Machine-learning estimates, not calculations

We ran ML-r²SCAN+rVV10 on R-3m RbTmO2(0001) covered by Pm-3m SrMg(111) (remark: this method failed a lab check: work of separation) and found that its work of separation is 0.17 J/m².